Machine-learning estimates, not calculations

Within ML-estimated r2SCAN+rVV10, a film of LaPb3(110) on OsSi(110) (remark: this method failed a lab check: work of separation) is found to have a work of separation of 2.7 J/m².
Within ML-estimated r2SCAN+rVV10, a film of TiAl3(001) on NbBO4(110) (remark: this method failed a lab check: work of separation) is found to have a work of separation of 2.2 J/m².
Within ML-estimated r2SCAN+rVV10, a film of LiPb(10-11) on HgIn(11-20) is found to have a work of separation of 1.1 J/m².
a film of HoMg(100) on ZrB2(0001) was studied in ML-estimated r2SCAN+rVV10, where its work of separation equals 4.3 J/m².
a film of Pd(110) on LaPt2(100) was studied in ML-estimated r2SCAN+rVV10, where its work of separation equals 4.3 J/m².
a film of TiRu(110) on SrAgP(10-10) was studied in ML-estimated r2SCAN+rVV10 (remark: this method failed a lab check: work of separation), where its work of separation equals 1.8 J/m².
Os(0001) on a Sn-terminated Zr2SnC(0001) substrate was studied in ML-estimated r2SCAN+rVV10 (remark: this method has passed no lab check, and failed one on pairs that react), where its work of separation equals 3.8 J/m².
Within ML-estimated r2SCAN+rVV10, P63/mmc Co(0001) on Pnma Co2Si(101) is found to have a work of separation of 4.6 J/m².
Within ML-estimated r2SCAN+rVV10, a film of TlBiTe2(01-12) on BaS3(100) is found to have a work of separation of 0.4 J/m².
a film of IrO2(110) on RbYS2(10-11) was studied in ML-estimated r2SCAN+rVV10 (remark: this method failed a lab check: work of separation), where its work of separation equals 0.5 J/m².
Fd-3m MgCu2(111) on I4/mcm Mo5Si3(110) was studied in ML-estimated r2SCAN+rVV10, where its work of separation equals 3.5 J/m².
a film of Al(111) on K2Se3(010) was studied in ML-estimated r2SCAN+rVV10 (remark: this method failed a lab check: work of separation), where its work of separation equals 1.4 J/m².
a film of Nb(110) on Ca2Ge(001) was studied in ML-estimated r2SCAN+rVV10 (remark: this method failed a lab check: work of separation), where its work of separation equals 1.8 J/m².
Within ML-estimated r2SCAN+rVV10, a film of ZrSi(001) on Ta2N(10-10) is found to have a work of separation of 3.5 J/m².
Within ML-estimated r2SCAN+rVV10, a film of TiSi2(010) (Fddd) on BaSe3(100) (remark: this method failed a lab check: work of separation) is found to have a work of separation of 1.6 J/m².
Within ML-estimated r2SCAN+rVV10, a film of TiRe(100) on CoGa(110) is found to have a work of separation of 4.3 J/m².
Within ML-estimated r2SCAN+rVV10, Ta(110) on a CaSnO3(001) substrate (remark: this method failed a lab check: a work of adhesion's change between two substrates) is found to have a work of separation of 4.2 J/m².
Within ML-estimated r2SCAN+rVV10, a film of Hf3AlN(010) on Cu3TaSe4(110) (remark: this method failed a lab check: work of separation) is found to have a work of separation of 2.6 J/m².
Within ML-estimated r2SCAN+rVV10, a film of Ag(111) on Ti2GaN(0001) is found to have a work of separation of 3.7 J/m².
Within ML-estimated r2SCAN+rVV10, RuAl(110) on a V-terminated V3Si(001) substrate (remark: this method has passed no lab check, and failed one on pairs that react) is found to have a work of separation of 4.2 J/m².
a film of Li(110) on Ni3Ge(100) was studied in ML-estimated r2SCAN+rVV10, where its work of separation equals 2.5 J/m².
Within ML-estimated r2SCAN+rVV10, a film of RuAl(100) on Zr2Si(211) is found to have a work of separation of 5.6 J/m².
Within ML-estimated r2SCAN+rVV10, a film of MgAu(110) on YCuS2(100) (remark: this method failed a lab check: work of separation) is found to have a work of separation of 0.8 J/m².
a film of NbB(010) on ZrSi2(021) was studied in ML-estimated r2SCAN+rVV10, where its work of separation equals 4.1 J/m².
Within ML-estimated r2SCAN+rVV10, Sr(001) on a Nb2C(0001) substrate (remark: this method has passed no lab check, and failed one on pairs that react) is found to have a work of separation of 1.8 J/m².
Within ML-estimated r2SCAN+rVV10, a film of TiSi2(001) (Cmcm) on Al2TiO5(011) (remark: this method failed a lab check: work of separation) is found to have a work of separation of 0.8 J/m².
a film of CaAgAs(10-10) on MgCl2(0001) was studied in ML-estimated r2SCAN+rVV10, where its work of separation equals 0.3 J/m².
Within ML-estimated r2SCAN+rVV10, I4/mcm W5Si3(100) on Fm-3m YSb(100) is found to have a work of separation of 1.7 J/m².
a film of PtSi(100) on InSb(111)A was studied in ML-estimated r2SCAN+rVV10 (remark: this method failed a lab check: work of separation), where its work of separation equals 1.5 J/m².
Within ML-estimated r2SCAN+rVV10, a film of t-HfO2(101) on SrZn2As2(0001) is found to have a work of separation of 0.8 J/m².
Al(001) on a Ta3N5(011) substrate was studied in ML-estimated r2SCAN+rVV10 (remark: this method failed its lab check), where its work of separation equals 1.4 J/m².
Within ML-estimated r2SCAN+rVV10, a film of SnO(001) on CaSb2O6(10-12) is found to have a work of separation of 0.7 J/m².